According to ML-r2SCAN, the (100) facet of tetragonal PdWTi in P4/nmm has a work function Φ of 3.88 eV.
At the ML-r2SCAN level, orthorhombic Au$_{10}$Rh$_3$Ni$_3$Ga$_3$Zn$_{11}$ in Pmmm shows an intrinsic resistivity at 300 K of 13.5 μΩ·cm.
According to ML-r2SCAN, rhombohedral BiSn$_4$CaTeAs$_3$ in R3 has a shear modulus of 20.8 GPa.
At the ML-HSE06 level, orthorhombic Si$_5$SeS$_7$ in Cmmm shows a predicted VBM–CBM gap of 2.44 eV.
At the ML-r2SCAN level, the (201) facet of orthorhombic Rh$_3$Fe$_8$Pd in Pmmm shows a surface energy of 2.28 J m⁻².
According to ML-r²SCAN+U, monoclinic W$_2$VCrO$_8$ in C2/m has a shear modulus of 115 GPa.
At the ML-r2SCAN level, tetragonal Au$_2$Y$_3$La in P4/mmm shows a bare plasma frequency ω$_{pl}$ of 3.63 eV.
According to ML-r²SCAN+rVV10, rutile-type IrO$_2$(100) on tetragonal MgF$_2$(100) (remark: this method failed a lab check) has a work of separation per unit area of 2.31 J m⁻².
According to ML-r²SCAN+rVV10, triclinic CaBr$_2$·4H$_2$O in P$\bar{1}$ has a ΔE$_f$ of -1.35 eV per atom.
According to ML-r²SCAN+rVV10, monoclinic Sr$_3$(AsO$_4$)$_2$·8H$_2$O in C2/m (300 K) has a lattice thermal conductivity κ$_{pure}$ of isotopically pure material of 1.89 W m⁻¹ K⁻¹.
At the ML model of the study of adsorption in HSE06+D4 (starting from r²SCAN's structures) level, the (001) facet of orthorhombic PtNi$_2$Y$_2$ in Immm shows an E$_{ads}$ of OH (HSE06+D4) of -2.18 eV.
According to ML-r²SCAN+rVV10 with HSE06 band edges, Po replacing Cl (Po$_{Cl}$) in rhombohedral Mg$_2$BrCl$_3$ in R$\bar{3}$m (remark: further charges may be stable) has an E(0/+) - E$_{VBM}$ of 2.15 eV.